Surrogate-model predictions for possibly hypothetical materials (not simulated directly)

Task: estimate the ML-DFT-r2SCAN result for Rh₆TaTi₅ (C2/m, No. 12).
Answer: ΔE_f -0.78 eV per atom

Q: What does ML-DFT-r2SCAN give for P in Ni at 700 K?
A: The segregation free energy at grain boundaries (ΔF_seg) is -1.02 eV.

Task: estimate the ML-r²SCAN+rVV10 result for Pb₂ZnGe₂ (01-12) (R-3m, No. 166).
Answer: WF 4.08 eV

Task: estimate the ML-r²SCAN with HSE06's shift result for melt-quenched amorphous Ge–Sb–Te–Se (11 at.% Ge, 5 at.% Sb, 7 at.% Te and 77 at.% Se) (remark: a learned potential made the glass; this method failed a lab check).
Answer: predicted Tauc band gap 1.37 eV

Task: estimate the ML-r²SCAN+rVV10 result for a NaCl(110) (Fm-3m)/La₂Sn₂O₇(100) (Fd-3m) junction (remark: this method failed a lab check).
Answer: work of separation W_sep 1.00 J/m^2

Q: What does ML-DD-r²SCANH with spin-orbit coupling give for ScFe₃S₈ (R-3, No. 148)?
A: The predicted band-gap energy is 0.92 eV.

Task: estimate the ML-DFT-r2SCAN result for Al₂Ca₃O₄ (Pm-3m, No. 221).
Answer: direction-averaged coefficient of linear thermal expansion (CLTE) at 300 K 11.1 10⁻⁶/K

Q: What does ML-DFT-r2SCAN give for CdCa₂B₆O₁₂ (10-10) (R-3, No. 148) (from the bulk band edges)?
A: The ionization potential is 7.55 eV.

Task: estimate the ML-r²SCAN+rVV10 result for RhBSe₃ (Cc, No. 9).
Answer: predicted band-gap energy 0.55 eV

Task: estimate the ML-r²SCAN+rVV10 result for BaGeSe₃ (100) (P2₁/c, No. 14).
Answer: γ_surf 0.35 J/m^2

Q: What does ML-DFT-r2SCAN give for Os₂Mg₅Li₅O₁₂ (C2/c, No. 15)?
A: The ΔE_f is -2.21 eV per atom.

Task: estimate the ML-DFT-r2SCAN result for BaCa₂P₂O₈ (P-3, No. 147).
Answer: static dielectric constant 9.7

Q: What does ML-DFT-r2SCAN give for a dilute Si solute in Cu (Fm-3m)?
A: The E_sol relative to the pure solute element is -0.22 eV.

Q: What does ML-r²SCAN+rVV10 give for a-Sn–Ge–As (71 at.% Sn, 10 at.% Ge and 19 at.% As) (remark: a learned potential made the glass)?
A: The volumetric mass density is 6.01 g cm⁻³.

Task: estimate the ML-r²SCAN+rVV10 result for melt-quenched amorphous Si-B-O-N (cation ratio Si:B = 76:24, N/(N+O) = 0.23) (remark: a learned potential made the glass).
Answer: volumetric mass density 2.28 g cm⁻³

Q: What does ML-DFT-r2SCAN give for a neutral Ga vacancy in W2Ga2N (P63/mmc) (Ga-rich)?
A: The defect formation energy is 1.28 eV.

Task: estimate the ML model of the study of adsorption in HSE06 (starting from r²SCAN's structures) result for Ni₂Al₅Ti₂Mg₂ (21-30) (P-62m, No. 189).
Answer: HSE06 adsorption energy of H -0.82 eV

Task: estimate the ML-HSE06 with spin–orbit coupling result for the AlSb–Hg₀.₀₆₂₅Zn₀.₁₂₅Cd₀.₈₁₂₅Se heterointerface on InAs(001) (remark: this method failed a lab check).
Answer: valence band lineup (AlSb measured from Hg₀.₀₆₂₅Zn₀.₁₂₅Cd₀.₈₁₂₅Se) 1.09 eV

Task: estimate the ML-r²SCAN+U result for PaCo₂Rb₂O₆ (Cm, No. 8).
Answer: effective hole mass 3.9 m₀

Q: What does ML-DFT-r2SCAN give for Rh₃AsO₁₂P₂ (P-1, No. 2)?
A: The ΔE_f is -1.50 eV per atom.

Q: What does ML-DFT-r2SCAN give for AlGaSb₂(001) contacted by LaSn₃?
A: The interfacial energy σ is 0.04 J/m^2.

Task: estimate the ML-r²SCAN+rVV10 with HSE06 band edges result for P4/mmm CuAu(101) on I4/mcm SrS2(100) (remark: this method failed a lab check).
Answer: n-type Schottky barrier height 1.70 eV

Task: estimate the ML-DFT-r2SCAN result for amorphous HfO₂ with a CuSc metal gate, interfacial oxygen 4.5 nm⁻² (remark: a learned potential made the glass).
Answer: unrelaxed W_sep 3.95 J/m^2

Task: estimate the ML-DFT-HSE06 result for Zr₂CdBaO₆ (Fm-3m, No. 225).
Answer: predicted band-gap energy 4.74 eV

Task: estimate the ML-r²SCAN+rVV10 with HSE06 band edges result for the KBr(100) (Fm-3m)/YN(100) (Fm-3m) heterointerface, lattice match 2.
Answer: valence band lineup (KBr measured from YN) -3.24 eV

Task: estimate the ML-r²SCAN+rVV10 with HSE06 band edges result for single-layer Sb₂Te₃ on a Pd(111) electrode (remark: this method failed a lab check).
Answer: n-type Schottky barrier height 0.02 eV

Q: What does ML-DFT-r2SCAN give for amorphous HfO₂ with a PtSi metal gate (remark: a learned potential made the glass; this method failed a lab check)?
A: The Φ_m,eff is 4.15 eV.

Q: What does ML-r²SCAN+rVV10 give for C₁₂H₈Ag₂FeN₈ (001) (C2/c, No. 15) (from the bulk band edges)?
A: The ionization potential is 5.16 eV.

Q: What does ML-HSE06 on a learned potential's paths give for Al vacancy diffusion in ordered In₀.₅Al₀.₅N (Pna2₁, No. 33) (ion charge: 3, path: the easiest)?
A: The migration barrier is 3.13 eV.

Q: What does ML-r²SCAN+rVV10 with HSE06 band edges give for single-layer MoTe₂ on a CoSi₂(111) electrode (remark: this method failed a lab check)?
A: The n-type Schottky barrier height is 1.08 eV.

Task: estimate the ML-r²SCAN0 result for Ni2TiO4 (P43212) (remark: without LO-TO splitting).
Answer: maximum zone-center phonon frequency (no LO-TO splitting) 740 cm⁻¹

Task: estimate the ML-DFT-r2SCAN result for the (010) surface of LiLaMg2 (Cmcm).
Answer: WF 2.87 eV